Estimates for ideal, clean interfaces

- P-3m1 MgI2(01-11) on I-42m Cu2CdGeSe4(001): ML-predicted r2SCAN+rVV10 work per unit area to separate the interface into two free surfaces 0.27 J m⁻²
- L10 MnPt(101)/hexagonal Tb(10-10) interface: ML-predicted r2SCAN+rVV10 work per unit area to separate the interface into two free surfaces 3.56 J m⁻²